Estimates from a network trained on simulations (not first-principles results):

Formula  Space group  Theory  α<sub>V</sub>/3 at room temperature (r2SCAN) [ppm/°C]
Pb2ScNbO6  Pa-3  ML-r2SCAN+rVV10, quasi-harmonic to first order  7.6